Estimated by a model fitted to DFT

ML-predicted r2SCAN+rVV10 run on La(0001) (P6_3/mmc)/Ca3SiO(100) (Pnma) interface (remark: this method failed a lab check: work of separation) finished: interfacial work of separation = 1.1 J m⁻²
ML-predicted r2SCAN+rVV10 run on P21212 Pd7Se4(110) on Fm-3m Rb2Te(111) (remark: this method failed a lab check: work of separation) finished: interfacial work of separation = 0.7 J m⁻²
ML-predicted r2SCAN+rVV10 run on I4/mmm SrGa4(112) on Pm-3m YMg(100) finished: interfacial work of separation = 2.1 J m⁻²
ML-predicted r2SCAN+rVV10 run on ZrB2(10-11) (P6/mmm)/SnTe(110) (Fm-3m) interface (remark: this method failed a lab check: work of separation) finished: interfacial work of separation = 1.5 J m⁻²
ML-predicted r2SCAN+rVV10 run on Sr2Ru3O10(10-1) (C2/m)/TmTl(100) (Pm-3m) interface finished: interfacial work of separation = 5.7 J m⁻²
ML-predicted r2SCAN+rVV10 run on I41md NbP(001) on Fm-3m AgBr(100) (remark: this method failed a lab check: work of separation) finished: interfacial work of separation = 2 J m⁻²
ML-predicted r2SCAN+rVV10 run on LaPb3(110) (Pm-3m)/Ir(100) (Fm-3m) interface finished: interfacial work of separation = 3.5 J m⁻²
ML-predicted r2SCAN+rVV10 run on LaScO3(001) (Pnma)/MgB7(010) (Imma) interface finished: interfacial work of separation = 2.2 J m⁻²